Read every value below as a machine-learned estimate of what the stated method would give, not as a calculation or measurement. Some random noise has been added.

The estimated r2SCAN result for the interfacial segregation energy (energy at the preferred interface site, taking the semiconductor interior as zero) of the VRh3/SiGe(001) heterointerface hosting interstitial B (remark: an idealized interface) is -3.1 eV.
This section concerns Ti3Pt5 on Si(110) with the C interstitial at the interface (remark: an idealized interface), whose bulk-to-interface segregation energy in estimated r2SCAN is -1.62 eV.
If estimated HSE06 is used for an extra Ru atom on the monolayer in the first coordination shell of O substituting for Mo in monolayer MoTe2, the resulting binding energy (neutral pair relative to its separate neutral parts, positive if bound) is 2.76 eV.
According to estimated HSE06, the association energy (energy released on pairing, with all species neutral) for the 1NN complex of a single Y atom replacing C with O on the C sublattice in C (Fd-3m) equals about 7.2 eV.
Checked the estimated HSE06 neutral-pair binding energy for As occupying one O site next to H on the O sublattice in quartz-type GeO2 and got 0.5 eV.
Evaluating the interfacial work of separation (both surfaces relaxed, impurity retained by the one that binds it more strongly) for Y2SiO5(001) (X2 oxyorthosilicate structure) covered first with 2.1e14 atoms/cm² of B and then with Ni(001) (remark: this method failed a lab check: a work of adhesion's change between two substrates) with estimated r2SCAN+rVV10 gives 1.2 J/m².
